Calculated results with some random noise added

formula & space group & case & theory & remark & result \\
\hline
4H-SiC & P63mc & Be on Si's site next to Ga on Si's site & approximate hybrid DFT (HSE06) & - & (−/2−) double acceptor level above the valence band 0.8 eV \\
corundum aluminum oxide & - & diffusion of interstitial sulfur, doubly negative & approximate DFT (r2SCAN) & - & 3D migration barrier 2.14 eV \\
c-boron arsenide & - & Be$_{B}$–As$_{B}$ center & approximate hybrid DFT (HSE06) & - & pairing energy ((As$_{B}$–Be$_{B}$)$^{•}$ formed from As$_{B}^{••}$ + Be$_{B}$′, positive if bound) 1.31 eV \\
wurtzite gallium(III) nitride & No. 186 & C$_{Ga}$–C$_{Ga}$ center & approximate hybrid DFT (HSE06) & - & pairing energy ((C$_{Ga}$–C$_{Ga}$)′ formed from C$_{Ga}^{•}$ + C$_{Ga}^{•}$ + 3 e⁻, positive if bound) 2.71 eV \\
wurtzite aluminum nitride & - & O$_{N}$–C$_{N}$ center & approximate hybrid DFT (HSE06) & - & pairing energy ((C$_{N}$–O$_{N}$)$^{×}$ formed from C$_{N}$′ + O$_{N}^{•}$, positive if bound) 0.39 eV \\
α-quartz silicon dioxide & No. 154 & Mg$_{Si}$–Ga$_{Si}$ center & approximate hybrid DFT (HSE06) & - & pairing energy (Fermi level in the middle of the gap, positive if bound) -1.09 eV \\
rutile titania & - & vacancy-assisted diffusion of substitutional fluorine on oxygen sites, triply positive & approximate DFT (r2SCAN) & The guest and the vacancy have formal charges of one sign, so they may repel, and be kept together only by the definition & 3D migration barrier 1.25 eV \\
cubic yttria & - & O$_{i}$–O$_{i}$ center & approximate hybrid DFT (HSE06) & O_i–O_i(-4) is lower with its parts further apart & (2−/4−) transition level below the conduction band 2.98 eV \\